Values estimated by a neural network for materials that may not exist (not simulated directly):

CaGeTi2O6 in Pmc21 by ML-r²SCAN → hole mass 2.12 m_e
CuPdVO6 in P21/m, O_i by ML-DD-RSH-CAM (remark: further charges may be stable) → transition level above valence band (+1/0) 1.32 eV
(0 0 1)-oriented Cs2AgVSe4 surface in Fddd by ML-r2SCAN+rVV10 → ionization energy 4.29 eV
Pt(NO3)2 in P21/c by ML-HSE → predicted band gap 3.48 eV
Sb (01-12)/1L-BiOBr by ML-r2SCAN+rVV10 with HSE06 band edges (remark: this method failed a lab check) → electron barrier -0.29 eV
Ba0.5Ca0.5Hf0.25Sn0.75O3/SrSnO3 heterostructure, (001) orientation, at the in-plane lattice constant of SrTiO3 by an ML model of a dielectric-dependent hybrid + spin-orbit coupling (remark: this method failed a lab check) → hole barrier from the first layer into the second 0.08 eV
Be4SiC3 in I-4m2 by ML-r²SCAN → formation energy -0.13 eV per atom
film of TiN (001) on CaZrO3 (001) by ML-r2SCAN+rVV10 with HSE06 band edges → electron barrier 1.17 eV
I4/mmm Cs2HgO2(101) on Pm-3m ScRh3(111) by ML-r2SCAN+rVV10 (remark: this method failed a lab check) → work of separation 1.11 J/m²
In0.9375Ga0.0625P/GaAs0.6875Sb0.3125 heterostructure, (001) orientation, at the in-plane lattice constant of GaAs by ML-HSE06 + spin-orbit coupling (remark: this method failed a lab check) → hole barrier from the first layer into the second -0.77 eV
ordered Sr0.5Ca0.5Se in P4/mmm, neutral Vac_Se, Se-rich by ML-r2SCAN+rVV10 → formation energy 5.15 eV
K2Mg2In2SnTe8 in P-1 by ML-r²SCAN → electronic permittivity by r2SCAN 6.28
double-layer VSe2I2 by ML-r2SCAN+rVV10 (remark: this method failed a lab check) → work of separation 0.230 J/m²
CaNiRhSb2 in Amm2 by ML-HSE → predicted band gap 0.00 eV
bilayer BiSe2O5(OH) by ML-r2SCAN+rVV10 (remark: this method failed a lab check) → work of separation 0.300 J/m²
Pd7Se2 (100)/hexagonal BN (0001) Schottky contact by ML-r2SCAN+rVV10 with HSE06 band edges (remark: this method failed a lab check) → electron barrier 2.98 eV
monolayer BiOBr on Td-MoTe2 by ML-r2SCAN+rVV10 with HSE06 band edges (remark: this method failed a lab check) → electron barrier -0.11 eV
Al0.5Ga0.5As0.4375P0.5625/GaAs0.6875Sb0.3125 heterostructure, (001) orientation, at the in-plane lattice constant of ZnSe by ML-HSE06 + spin-orbit coupling (remark: this method failed a lab check) → electron barrier from the first layer into the second -0.01 eV
(3-1-24)-oriented Pb6IrO12 surface in R-3 by ML-RPBE → adsorption energy of C by RPBE 3.28 eV
Pt3In/Ge (100) stack by ML-r2SCAN with HSE06 band edges (remark: this method failed a lab check) → electron barrier 0.67 eV
GdPtF7 in P21/c by ML-r²SCAN → hole mass 10.4 m_e
ordered Ba0.75Ca0.25 in P2/m by ML-r²SCAN → phonon-limited resistivity at 300 K 79 μΩ cm
In0.75Ga0.25As0.8125Sb0.1875/InAs on InP(001) by ML-HSE06 + spin-orbit coupling (remark: this method failed a lab check) → hole barrier from the first layer into the second 0.19 eV
Zr2Rh/AlAs (110) stack by ML-r²SCAN → interface energy 0.15 J/m²